Formula	Space group	Method	Electrical resistivity times electron MFP [×10⁻¹⁶ Ω m²]
HgPo3Pt2	No. 119	ML-DFT (r2SCAN)	32
Ag2In6Mg12Pd26Sb3	No. 8	ML-DFT (r2SCAN)	17